Estimates for ideal, clean interfaces

formula  theory  work of separation [J/m²]
P6/mmm BaAg<sub>5</sub>(10-10) covered by Pbcn V<sub>2</sub>C(111)  surrogate r2SCAN+rVV10  2.4
P4/nmm BiOI(001) covered by R-3m CuFeO<sub>2</sub>(01-12)  surrogate r2SCAN+rVV10  0.3
Fm-3m NdTe(100) covered by Pnma Nb<sub>2</sub>C(100)  surrogate r2SCAN+rVV10  2
Pm-3m Ba3SnO(111) on Fm-3m YH2(111)  surrogate r2SCAN+rVV10  1.4